Neural-network predictions for possibly hypothetical materials.

[ML-r2SCAN+U] Ba₃SiGe₂O₈ (P3̄m1): elastic tensor component C11 = 150 GPa
[ML-r2SCAN] Ti₁₀Al₃CoTc₆Ni (P6₃/mmc): elastic tensor component C11 = 291 GPa
[ML-r2SCAN] Y₄AgAl₃ (P4/mmm): elastic tensor component C11 = 96 GPa
[ML-r2SCAN] InGaTeO6 (P63mc): elastic tensor component C11 = 313 GPa